Estimates, from a fitted model

For each compound: ML-estimated bandgap [eV]; ML-estimated Vickers hardness H_V [GPa]; ML-estimated volume modulus [gigapascals]; ML-estimated atomic volume [Å³]; ML-estimated melting point T_m [K]
Zr<sub>2</sub>N<sub>2</sub>O is 2.89 16.5 209 12.3 2609
BaK2SiSe3S is 3.32 1.41 23.4 30 1224
RuSi0.17Ge0.83 [P213] is 0.19 10.1 187 14.0 1777
Na<sub>0.99</sub>K<sub>0.01</sub>IO<sub>3</sub> is 4.40 2.05 33.3 15.3 734
Li0.75Mn0.1Ba0.025TaO3 is 3.06 7.3 152 11.2 1730
CsYHgS<sub>3</sub> (cesium yttrium mercury sulfide) is 3.17 1.54 34.2 28 1305
Cu<sub>1.93</sub>Li<sub>0.07</sub>ZnSnS<sub>4</sub> is 1.49 3.12 71 20 1257
Al<sub>4</sub>EuS<sub>7</sub> (aluminum europium sulfide) is 3.13 3.54 43.8 22 1536
CsTiP<sub>1.94</sub>As<sub>0.06</sub>S<sub>8</sub> is 1.83 1.62 16.1 26 910
Al2O7Si2 is 8.30 12.7 163 10.6 1817
Li<sub>2</sub>In<sub>6</sub>SiSe<sub>6</sub>S<sub>6</sub> is 2.44 2.28 33.8 25 1169
Cs<sub>0.99</sub>K<sub>0.01</sub>MnCl<sub>3</sub> (cesium potassium manganese chloride) is 5.39 0.71 20.5 28 911
TaAl<sub>4</sub>BrO<sub>8</sub> is 4.86 9.3 106 13.4 1952
CdBr is 2.69 0.413 21.2 29 699
Al<sub>0.192</sub>La<sub>0.448</sub>In<sub>0.13</sub>Ga<sub>0.23</sub>N is 2.72 9.9 141 14.2 1847
AgBiHfS<sub>4</sub> (silver bismuth hafnium sulfide) is 1.31 1.76 58 23 1278
LaCl<sub>2.85</sub>F<sub>0.15</sub> is 6.83 1.13 39.9 26 1133
Cd3As1.7P0.3 is 0.12 1.68 58 25 1026
Sb<sub>2</sub>Sn<sub>2</sub>Te<sub>4</sub>Se is 0.51 0.68 36.6 31 825
Rb<sub>6</sub>FeGe<sub>3</sub>Se<sub>7</sub> is 1.56 1.22 19.2 33 902
Ba0.5Sr0.5BiSe3 is 0.77 1.28 39.4 29 1221
Li<sub>2</sub>CdCl<sub>2.4</sub>F<sub>1.6</sub> is 5.89 0.88 39.0 17.0 865
Cr<sub>0.97</sub>Mo<sub>0.03</sub>Cl<sub>3</sub> (chromium molybdenum chloride) is 2.05 2.29 21.3 22 836
Yb<sub>0.0022</sub>Y<sub>0.0178</sub>MgSiN<sub>2</sub>O<sub>0.03</sub> is 5.48 16.1 180 10.8 2117